NbN(100) [Fm-3m]/Nb3Ge(100) [Pm-3n] junction by ML-r2SCAN+rVV10 => contact potential difference Φ(film) − Φ(substrate) -0.61 eV
TaNi3(010) [Pmmn]/NbP(103) [I41md] junction by ML-r2SCAN+rVV10 => contact potential difference Φ(film) − Φ(substrate) -0.27 eV
Sn(101) [I41/amd]/V(110) [Im-3m] junction by ML-r2SCAN+rVV10 => contact potential difference Φ(film) − Φ(substrate) -0.72 eV
Ti3AlC2(0001) [P63/mmc]/NbSb2(10-1) [C2/m] junction by ML-r2SCAN+rVV10 => contact potential difference Φ(film) − Φ(substrate) -0.10 eV
P63/mcm Nb5N6(0001) on C2/c Cu6Sn5(100) by ML-r2SCAN+rVV10 => contact potential difference Φ(film) − Φ(substrate) -1.13 eV
Co(0001) [P63/mmc]/Bi4Se3(0001) [R-3m] junction by ML-r2SCAN+rVV10 => contact potential difference Φ(film) − Φ(substrate) 0.52 eV
LaPb3(110) [Pm-3m]/Zr5Ge3(10-10) [P63/mcm] junction by ML-r2SCAN+rVV10 => contact potential difference Φ(film) − Φ(substrate) 0.21 eV
Mg(0001) [P63/mmc]/RhTe(10-10) [P63/mmc] junction by ML-r2SCAN+rVV10 => contact potential difference Φ(film) − Φ(substrate) -0.93 eV
LiPb(11-20) [R-3m]/NbTe2(20-1) [C2/m] junction by ML-r2SCAN+rVV10 => contact potential difference Φ(film) − Φ(substrate) -1.36 eV
P4/mbm Mo3B2(201) on Fm-3m Cu(110) by ML-r2SCAN+rVV10 => contact potential difference Φ(film) − Φ(substrate) 0.27 eV
CuTe(001) [Pmmn]/Ca(100) [Fm-3m] junction by ML-r2SCAN+rVV10 => contact potential difference Φ(film) − Φ(substrate) 1.84 eV
Pmmn Ag3Sn(100) on Pnma ZrPtGe(001) by ML-r2SCAN+rVV10 => contact potential difference Φ(film) − Φ(substrate) -0.09 eV
NbGa3(101) [I4/mmm]/Pd(111) [Fm-3m] junction by ML-r2SCAN+rVV10 => contact potential difference Φ(film) − Φ(substrate) -0.80 eV
P63/mcm Hf5Ge3(10-10) on P63/mmc Co(10-11) by ML-r2SCAN+rVV10 => contact potential difference Φ(film) − Φ(substrate) -0.92 eV
TbAs(100) [Fm-3m]/Ni2Si(101) [Pnma] junction, fit 4 by ML-r2SCAN+rVV10 => contact potential difference Φ(film) − Φ(substrate) -1.00 eV
ErSb(100) [Fm-3m]/Ca(110) [Fm-3m] junction by ML-r2SCAN+rVV10 => contact potential difference Φ(film) − Φ(substrate) 1.15 eV
P4/mmm TiAlN2(001) [rock salt (100)] on Fm-3m Ni(100) by ML-r2SCAN+rVV10 => contact potential difference Φ(film) − Φ(substrate) -3.23 eV
ZrSiSe(001) [P4/nmm]/MoGe2(001) [Pnma] junction by ML-r2SCAN+rVV10 => contact potential difference Φ(film) − Φ(substrate) 0.75 eV
V2AlC(0001) [P63/mmc]/TiAl(001) [P4/mmm] junction by ML-r2SCAN+rVV10 => contact potential difference Φ(film) − Φ(substrate) 0.17 eV
Ta2C(10-10) [P-3m1]/Ta2N(11-2-1) [P-31m] junction by ML-r2SCAN+rVV10 => contact potential difference Φ(film) − Φ(substrate) -0.08 eV
Pt2Si(101) [I4/mmm]/Ru4Si3(001) [Pnma] junction by ML-r2SCAN+rVV10 => contact potential difference Φ(film) − Φ(substrate) 0.39 eV
Mg(0001) [P63/mmc]/La2BiO2(101) [I4/mmm] junction, fit 2 by ML-r2SCAN+rVV10 => contact potential difference Φ(film) − Φ(substrate) 0.90 eV
Im-3m Nb(110) on Fm-3m Co2MnGe(110) by ML-r2SCAN+rVV10 => contact potential difference Φ(film) − Φ(substrate) 0.01 eV
RuO2(101) [P42/mnm]/ScSb(100) [Fm-3m] junction by ML-r2SCAN+rVV10 => contact potential difference Φ(film) − Φ(substrate) 1.10 eV
P63/mmc NiSb(10-10) on R-3m PdCoO2(01-12) by ML-r2SCAN+rVV10 => contact potential difference Φ(film) − Φ(substrate) -0.29 eV
CaTi2O4(001) [Cmcm]/C(0001) [P63/mmc] junction by ML-r2SCAN+rVV10 => contact potential difference Φ(film) − Φ(substrate) -1.63 eV
Fm-3m Pt(111) on I4/mmm TiAl3(101) by ML-r2SCAN+rVV10 => contact potential difference Φ(film) − Φ(substrate) 1.36 eV
ScNi2(111) [Fd-3m]/NbIr3(111) [Pm-3m] junction by ML-r2SCAN+rVV10 => contact potential difference Φ(film) − Φ(substrate) -0.89 eV
MoB2(01-12) [R-3m]/NbAs2(20-1) [C2/m] junction by ML-r2SCAN+rVV10 => contact potential difference Φ(film) − Φ(substrate) -0.56 eV
P-3m1 Ag2F(01-11) on Pm-3m YPd3(100) by ML-r2SCAN+rVV10 => contact potential difference Φ(film) − Φ(substrate) 0.32 eV
ZrGe2(010) [Cmcm]/NbSe2(0001) [P63/mmc] junction by ML-r2SCAN+rVV10 => contact potential difference Φ(film) − Φ(substrate) -2.18 eV
In(110) [I4/mmm]/YCd(100) [Pm-3m] junction by ML-r2SCAN+rVV10 => contact potential difference Φ(film) − Φ(substrate) 0.95 eV